compound  space group  system  theory  remark  result
SrBiAgTe2S  Cmcm, orthorhombic  -  ML-r2SCAN+rVV10  -  predicted V(∂Eg^dir/∂V) -1.1 eV
HfSc3Mo8  R3m  -  ML-r²SCAN  -  Im(ε) at 633 nm 38
Ba2ScGa11O20  Cm, monoclinic  -  ML-r2SCAN shifted to the HSE06 gap  -  linear absorption coefficient (direct transitions, 589 nm) 0 per μm
TiAgAu  P4/nmm  -  ML-r²SCAN  probably metallic, and in good metals electrons carry most of the heat  lower limit of lattice thermal conductivity 0.65 W/(m K)
PtPd2Cu3  Cmmm, orthorhombic  -  ML-r²SCAN  -  ε2 at 1.5 eV excluding the intraband (Drude) term 25
CsGaIrH6  P4/nmm, tetragonal  -  ML-r²SCAN  -  cohesive energy 2.9 eV atom⁻¹
CaAg2Ga  Pnma, orthorhombic  -  ML-r²SCAN  -  400–700 nm absorption cross section per volume of a sphere in water in the small-particle limit 19 μm²/μm³
Ag2ZnO4  C2/m, monoclinic  -  ML-r²SCAN  -  ε2 at 0.75 eV excluding the intraband (Drude) term 12
Cs3Np2Cl9  R-3c  -  ML-r2SCAN+U  -  mean atomic volume 35 Å3/atom
Bi(TeO3)Br(100) surface  P2_1/c, monoclinic  -  ML-r2SCAN+rVV10  -  mean of the two principal surface stresses (tension positive) 0.2 N/m
CdMn2SnCl8  P2/m, monoclinic  -  ML-HSE  -  predicted minimum direct band gap 3.8 eV
CoN  Pbcn, orthorhombic  -  ML-r²SCAN  -  Debye temperature from the mean phonon frequency 721 K
Ca4PBr5  C2/m  -  ML-r2SCAN+rVV10  -  density 3.2 g/cm3
Ge2O3F2  P-1  -  ML-r2SCAN shifted to the HSE06 gap  -  static refractive index n(0) 1.8
Ba3Sr3Ga2Au6  C2/m, monoclinic  -  ML-r²SCAN  -  mean atomic volume 30 Å3/atom
SbBrO2Cl6  P-1, triclinic  -  ML-r2SCAN+rVV10  -  Debye temperature from the mean phonon frequency 407 K
PrOBr  P4/nmm, tetragonal  Te at the Br position (TeBr), in the growth that favours it most  ML-r2SCAN+rVV10 with HSE06 band edges  further charges may be stable  formation energy at the VBM for charge state -1 3.2 eV
Ba4Sr4Mn3ZnS12  P1, triclinic  -  ML-r2SCAN+rVV10 shifted to the HSE06 gap  -  predicted optical absorption onset relative to Eg 0.28 eV
In10Ga4Se21  I-42d, tetragonal  -  ML-r2SCAN+rVV10  -  electron DOS effective mass 0.15 m_0
P8Sb3  R-3m, rhombohedral  -  ML-r2SCAN+rVV10  -  elastic stiffness C11 103 GPa
NaFe2Mo2P6O23  P-1, triclinic  -  ML-r2SCAN+U  -  density 3.4 g/cm3
Co3Mn4O14  R3, rhombohedral  at 300 K  ML-r2SCAN+U  -  percentage of lattice thermal conductivity from wave-like tunnelling 1
Ca2ScCo2Si3  C2/c  -  ML-r²SCAN  -  ε2 at 0.75 eV excluding the intraband (Drude) term 31
Rb3Sr2F7  I4/mmm, tetragonal  at 300 K  ML-r2SCAN+U  -  percentage of lattice thermal conductivity from wave-like tunnelling 31